Estimates for ideal, clean interfaces

| crystal | method | remark | work of separation [J/m2] |
|---|---|---|---|
| P-3m1 CaI2(0001) on P63/mmc SrAgP(0001) | surrogate r2SCAN+rVV10 | - | 0.39 |
| L12 HfIr<sub>3</sub>(111)/cubic Li<sub>2</sub>Se(111) interface | surrogate r2SCAN+rVV10 | this method failed a lab check: work of separation | 1.04 |
| Im-3m W(100) on R-3m BaGeF6(10-10) | surrogate r2SCAN+rVV10 | this method failed a lab check: work of separation | 1.03 |
| trigonal MgO<sub>2</sub>H<sub>2</sub>(0001)/cubic PbTe(111) interface | surrogate r2SCAN+rVV10 | - | 0.26 |